Estimates, from a fitted model

For each compound: ML-estimated energy gap [eV]; ML-estimated atomic volume [Å³ per atom]; ML-estimated bulk modulus [gigapascals]; ML-estimated heat of formation [eV/atom]
CsMnP2O7: 2.4 14.88 39.7 -2.5
CsTb2CuSe4: 1.6 27.2 47.1 -1.7
Pnma BiS0.86Se0.14I: 1.5 30.3 23.9 -0.39
KTaGa4SnTe10: 0.9 32.4 23.7 -0.51
SmGeTe3: 0.74 31.5 34.7 -0.9
P4/mnc Rb3.85Cs0.15CdI6: 4.0 44.7 10.8 -1.5
P-3m1 GeSe0.04I1.96: 2.2 35.6 18.9 -0.27
P-62m KSe0.02S0.98: 2.3 31.0 20.8 -1.1
InFeBrO2: 2.2 16.82 62 -1.5
Cs2Ag2Sb2Se5: 1.7 31.7 17.3 -0.59
AgCd2GaSe4: 1.4 26.2 51 -0.60
Ni2La2Ge4O12.98S0.02: 3.8 12.60 121 -2.3
NaTlSnS4: 2.2 26.0 21.8 -0.62
Si0.1Pd0.9O2: 1.0 10.83 173 -0.64
YbTiTaSe6: 0.33 23.3 42.1 -1.2
Bi2Mo(PbO2)6: 2.8 17.92 37.5 -1.4
P-43m LiTiCu3O4: 2.2 11.33 105 -1.7
KGdSe2: 3.1 29.4 38.0 -2.0
Sn0.35Ca0.65S: 2.3 24.0 54 -1.7
Al3Cd0.01Fe0.99: 0.29 14.68 110 -0.26
Cs0.6944K0.2976Lu1.096Gd0.03S2: 3.7 26.9 48.8 -2.1
Fd-3m MgLu2Se3.9S0.1: 2.6 26.5 63 -1.9
Al0.08B0.92N: 5.7 8.37 219 -1.3
Ga3CN4: 3.7 12.19 133 -0.45